Approximate values from a learned model (not simulated directly):

Within ML-r²SCAN, Sr3Mg4Zn2 (space group C2/m) is found to have an unscreened plasma frequency of 3.72 eV. the RaCaBeMoO6 (0001) surface (space group R3) was studied in ML-r²SCAN, where its surface formation energy equals 0.63 J m⁻². Rb2K2CaSb2 (space group R-3m) was studied in ML-r²SCAN+rVV10 (remark: without LO-TO splitting), where its maximum zone-center phonon frequency (no LO-TO splitting) equals 179 1/cm. Within ML-r²SCAN, the (100) surface of CaMgF4 (space group P21/c) (from the bulk band edges) is found to have an ionization potential (IP) of 9.04 eV. Within ML-r²SCAN+rVV10, a-Te-Al (14 at.% Al, balance Te) (remark: a learned potential made the glass) is found to have a formation energy per atom of -0.05 eV/atom. Within ML-r²SCAN, the ZrNbN2 (113) surface (space group P4/nmm) is found to have a r2SCAN-calculated hydrogen adsorption energy ΔE_H of -0.55 eV. Within ML-r²SCAN+rVV10 with HSE06 band edges, P-3m1 Co2AlSi2(11-20) on Fm-3m K2S(110), fit 3 (remark: this method failed a lab check) is found to have an n-type barrier height of 0.83 eV. ZrW2(100) covered by Cr2AlC(0001) was studied in ML-r²SCAN+rVV10 (remark: this method failed a lab check), where its work of separation equals 5.11 J m⁻². Within ML-r²SCAN with HSE06's shift, a-Sb-S-Te (35 at.% S and 22 at.% Te, balance Sb) (remark: a learned potential made the glass; this method failed a lab check) is found to have a predicted optical band gap (Tauc) of 1.03 eV. Within ML-r²SCAN+rVV10, Ca4Au5Ge3 (space group Pm) is found to have a formation energy of -0.75 eV/atom. BeGeSe2 (space group P213) was studied in ML-r²SCANh (remark: without LO-TO splitting), where its maximum zone-center phonon frequency (no LO-TO splitting) equals 519 1/cm. Within ML-r²SCAN, one nickel and one germanium atom with their lattice sites swapped in Ni6Ge5 (space group C2/m) (charge: 0) is found to have a swap energy ΔE_swap for two nearby atoms of 1.59 eV. Ta4Ti2Fe3Ir5Rh6 (space group P3m1) was studied in ML-r²SCAN, where its formation energy equals -0.61 eV/atom. BaZnMo2O8 (space group Pmm2) was studied in ML-r²SCAN, where its electron effective mass equals 3.6 m_e. Within ML-r²SCAN+rVV10, the Ni2PdSe4 (110) surface (space group Imma) is found to have a surface formation energy of 0.77 J m⁻². Within ML-r²SCAN, Y3Au4Si2 (space group C2/m) is found to have an unscreened plasma frequency of 3.53 eV.